WMoS4 [Amm2], point defect Mo(i) / ML-DFT-HSE06 (remark: further charges may be stable) / transition level above valence band (0/-1): 1.28 eV